Output of a DFT surrogate

Crystal & Symmetry & System & Theory & Remark & Result \\
\hline
interface of AlAs with In$_{0.8125}$Ga$_{0.1875}$As$_{0.0625}$P$_{0.9375}$ grown on InP(001) & - & - & ML-HSE06 + SOC & this method failed a lab check & CBM of In$_{0.8125}$Ga$_{0.1875}$As$_{0.0625}$P$_{0.9375}$ relative to AlAs -0.32 eV \\
orthorhombic BaCuScTe$_2$Se & Cmcm & interstitial H atom ($\mathrm{H_{i}}$), defect formation energy minimized over growth conditions & ML-r2SCAN+rVV10 with HSE06 band edges & further charges may be stable & defect formation energy at mid-gap 1.96 eV \\
Ag2Au2Bi & C2/m & (30-1) surface & ML-DFT (r2SCAN) & - & E$_{vac}$ − E$_F$ 4.48 eV \\
monoclinic RbHfAlWN & Cm & - & ML-rev-vdW-DF2 & - & enthalpy of formation -0.46 eV atom⁻¹ \\